Rough figures, taken from calculations and perturbed at random

We ran approximate HSE06 on the nearest-neighbour pair of Si at a site normally held by Al and one H atom in an interstitial position in α-Al2O3 and found that its 0/-1 level relative to the VBM is 6.56 eV. When Al on Sn's site next to Ta on Sn's site in rutile SnO2 is calculated with approximate HSE06, the thermodynamic +1/0 level above the valence band is 0.55 eV. We ran approximate HSE06 on a N vacancy beside a B_Si substitution in β-Si3N4 (remark: B_Si–v_N(-2) has rearranged away from the named sites; B_Si–v_N(-4) can rearrange into a lower defect; the host may rearrange around B_Si–v_N(-4); B_Si–v_N(-4) may not be converged) and found that its thermodynamic charge transition level (-2/-4) from the valence band is 6.14 eV. When the C_S-Re_W complex in bulk 2H-WS2 is calculated with approximate HSE06, the transition level above valence band (0/-1) is 0.62 eV. When a vacancy on the Ga site paired with an extra, interstitial H atom in wurtzite GaN is calculated with approximate HSE06, the +1/0 level relative to the VBM is 0.84 eV. We ran approximate HSE06 on substitutional C on the O site with substitutional La on the Hf site as its nearest neighbour in m-HfO2 and found that its transition level above valence band (+2/0) is 2.8 eV. We ran approximate HSE06 on the Cl_O-Zr_Ga pair in β-Ga2O3 (remark: the host may rearrange around Cl_O–Zr_Ga(0); at or just beyond a band edge in HSE06) and found that its ε(+2/0) above the valence band maximum is 4.56 eV. When the N-on-O substitution adjacent to Zn at a site normally held by Ga in crystalline InGaZnO4, with Ga and Zn ordered in rows is calculated with approximate HSE06 (remark: N_O–Zn_Ga(+3) may not be converged; the host may rearrange around N_O–Zn_Ga(+2)), the position of the +3/+2 level above the VBM is 0.82 eV. When As replacing a Ga atom paired with O on the As site in zinc-blende GaAs (F-43m) is calculated with approximate HSE06 (remark: at or just beyond a band edge in HSE06), the -1/-3 charge-state transition energy above the VBM is 1.39 eV. We ran approximate HSE06 on the lanthanum vacancy beside zirconium on the lanthanum site in hexagonal La2O3 (remark: the host may rearrange around Zr_La–v_La(+1); the host may rearrange around Zr_La–v_La(0)) and found that its ε(+1/0) − E_V is 0.9 eV. We ran approximate HSE06 on a nearest-neighbor pair of substitutional boron on the silicon sublattice and an aluminum atom occupying a silicon site in 3C-SiC and found that its ε(-1/-2) referenced to the valence band edge is 0.66 eV. When the Sn_Si-Cu_i pair in alpha-quartz SiO2 (P3221) is calculated with approximate HSE06, the +2/+1 charge-state transition energy above the VBM is 1.74 eV. When Si on the Al sublattice in the first coordination shell of a single Ti atom replacing Al in wurtzite AlN (P63mc) is calculated with approximate HSE06 (remark: at or just beyond a band edge in HSE06), the (-1/-2) level measured from the valence band maximum is 5.8 eV. When aluminum on the yttrium site in C-type Y2O3 is calculated with approximate HSE06, the ε(0/-1) above the valence band maximum is 5.04 eV. When Na on Zn's site next to a vacancy of Zn in zinc-blende ZnS is calculated with approximate HSE06 (remark: Na_Zn–v_Zn can rearrange into a lower defect), the transition level above valence band (-1/-3) is 2.44 eV. When fluorine at an oxygen site paired with a titanium vacancy in anatase TiO2 is calculated with approximate HSE06 (remark: the host may rearrange around F_O–v_Ti(+1)), the transition level above valence band (+1/-3) is 1.75 eV. We ran approximate HSE06 on a nearest-neighbor pair of Ti at a Hf site and Al substituting for Zr in HfZrO4 (Pc) (an ordered alloy) and found that its location of ε(-2/-3) above the valence band edge is 5.14 eV. We ran approximate HSE06 on a vacancy of Mg next to a vacancy of O in MgO (Fm-3m) and found that its thermodynamic +1/0 level above the valence band is 0.39 eV. We ran approximate HSE06 on interstitial C in diamond and found that its +1/0 level relative to the VBM is 2.02 eV. When the O_As-V_As pair in zinc-blende AlAs (F-43m) is calculated with approximate HSE06 (remark: the host may rearrange around O_As–v_As(+2); the host may rearrange around O_As–v_As(+1); O_As–v_As can rearrange into a lower defect), the position of the +2/+1 level above the VBM is 0.73 eV. We ran approximate HSE06 on the first-neighbour pair formed by one N atom in place of a host O atom and Al on the Zn sublattice in B4 ZnO and found that its E(+1/0) − E_VBM is 0.39 eV. When the C_P-C_P complex in zinc-blende InP (F-43m) is calculated with approximate HSE06 (remark: at or just beyond a band edge in HSE06), the (+4/+2) level measured from the valence band maximum is -0.11 eV. When a single O atom replacing F in the first coordination shell of Y at a site normally held by Ca in fluorite CaF2 is calculated with approximate HSE06, the +1/0 thermodynamic level (from VBM) is 2.86 eV. We ran approximate HSE06 on the Mg_Zr substitutional defect adjacent to Ta on the Zr sublattice in monoclinic ZrO2 (remark: the host may rearrange around Mg_Zr–Ta_Zr(+2); the host may rearrange around Mg_Zr–Ta_Zr(+1)) and found that its +2/+1 ionization level above the VBM is 0.69 eV. We ran approximate HSE06 on a complex of In on the Ge site and N replacing a Ge atom in germanium and found that its location of ε(0/-1) above the valence band edge is 1 eV. We ran approximate HSE06 on the W_Mo-V_Mo complex in 2H-MoS2 and found that its -1/-2 level, VBM-referenced is 0.79 eV. When one Au atom in place of a host Si atom directly beside Sb substituting for Si in silicon is calculated with approximate HSE06, the ε(+1/0) − E_V is 0.06 eV. We ran approximate HSE06 on a complex of a single Al atom replacing Si and H at an interstitial site at nearest-neighbour separation in ZrSiO4 (I41/amd) and found that its transition level for +1/0 relative to the VBM is 0.18 eV. When Si on Al's site next to a vacancy of La in rhombohedral LaAlO3 is calculated with approximate HSE06 (remark: the host may rearrange around Si_Al–v_La(+2); a lower state of Si_Al–v_La(+2) may be missing; the host may rearrange around Si_Al–v_La(+1)), the energy of the +2/+1 transition above the valence band top is -0.08 eV.